Surrogate-model predictions

compound & symmetry & system & method & remark & result \\
\hline
bulk 2H-WS2 & - & Y at a W site paired with a Cr atom at an interstitial site & ML-estimated HSE06 & shallow levels aren't counted & transition level for +1/0 relative to the VBM 0.19 eV \\
4H-SiC & P63mc & nearest-neighbor pair of a Co atom at an interstitial site and Ti on the Si site & ML-predicted HSE06 & shallow levels aren't counted & thermodynamic +1/0 level above the valence band 2.22 eV \\
monoclinic ZrO2 & - & Te_O substitution beside Nb on the Zr site & estimated HSE06 & shallow levels aren't counted & +1/0 thermodynamic level (from VBM) 3.72 eV \\
β-Si3N4 & P63/m & Ge on the Si site paired with a Si interstitial & ML-estimated HSE06 & shallow levels aren't counted & transition level above valence band (0/-1) 4.53 eV \\
α-quartz SiO2 & - & complex of gallium substituting for silicon and a lithium atom occupying a silicon site & ML-HSE06 & shallow levels aren't counted & transition level above valence band (+1/0) 1.24 eV \\
Si2N2O & Cmc21 & In_Si-Cu_i complex & ML-estimated HSE06 & shallow levels aren't counted & E(0/-2) − E_VBM 5.35 eV \\
diamond (C) & - & N-on-C substitution next to Te on the C sublattice & ML-estimated HSE06 & shallow levels aren't counted & ε(+1/0) − E_V 4 eV \\
antiferrodistortive SrTiO3 & - & nearest-neighbor pair of an extra, interstitial N atom and an Ag atom occupying a Sr site & estimated HSE06 & shallow levels aren't counted & (+1/0) level measured from the valence band maximum 1.64 eV \\
monoclinic HfO2 & - & Be occupying one Hf site with La at a site normally held by Hf as its nearest neighbour & estimated HSE06 & shallow levels aren't counted & E(0/-1) − E_VBM 1.05 eV \\
rutile SnO2 & - & Be on Sn's site next to La on Sn's site & estimated HSE06 & shallow levels aren't counted & (-1/-2) level measured from the valence band maximum 1.88 eV \\
crystalline InGaZnO4, with Ga and Zn ordered in rows & - & Sc substituting for In beside Nb in place of one Zn atom & ML-predicted HSE06 & shallow levels aren't counted & transition level above valence band (+2/+1) 2.61 eV \\
cubic BN & - & one P atom in place of a host B atom and one K atom in an interstitial position side by side & ML-predicted HSE06 & shallow levels aren't counted & (+3/+1) level measured from the valence band maximum 3.27 eV \\
hafnon (HfSiO4) & - & P_Hf-Sc_Hf pair & estimated HSE06 & shallow levels aren't counted & transition level above valence band (0/-2) 4.8 eV \\
hexagonal La2O3 & - & nearest-neighbor pair of interstitial Na and P replacing a La atom & ML-estimated HSE06 & shallow levels aren't counted & -3/-4 level relative to the VBM 5.11 eV \\
bulk 2H-WSe2 & - & O substituting for Se paired with the Ti-on-W substitution at nearest-neighbour distance & ML-HSE06 & shallow levels aren't counted & thermodynamic -1/-2 level above the valence band 0.73 eV \\
zircon, ZrSiO4 & - & nearest-neighbour pair of one Hf atom in place of a host Zr atom and the Ti-on-Si substitution & ML-estimated HSE06 & shallow levels aren't counted & transition level for -1/-2 relative to the VBM 6.15 eV \\